Estimates, from a fitted model

Columns: ML-estimated static permittivity; ML-estimated Debye temperature θ_D [kelvin]
SrDy2PdO5 | 20 392
Sr5Hf2F18 | 9 349
Ca4Ge3S10 | 10 305
P0.8Te0.2O2 | 7.4 331
MnO4 | 5.8 238
LiCrBrO3 | 6.4 250
Rb4Eu3Dy3Se9S2 | 11 184
SmLaO3 (#62) | 28 392
Gd0.06Sm0.94ScO3 | 24 516
Hg2CuAs2O8 (#2) | 9 259
Tb2Mo4S15 | 11 247
Cu3Cl7 (#33) | 5.8 187
ZrW3O8 | 21 461
R-3 Sr2LaSbSe6 | 28 215
ErHfTaO6 | 22 429
Sr0.34Fe0.66O | 16 403
DyAl3B4S12 | 10 350
KTaAl2B2O9 | 8 486
IN | 6.3 120
Ba6Ta2Si6Ni3O26 | 10 426
DyTeClO4 | 9 284
Ca2TaO4 | 17 454
Au0.06Si0.94 | 17 498
Sn0.85Fe0.15S2 | 14 252
Dy2Re2Se7 (#227) | 19 227
Ti3Ni3P4O19 | 10 594
Si0.9Zn0.1 | 16 536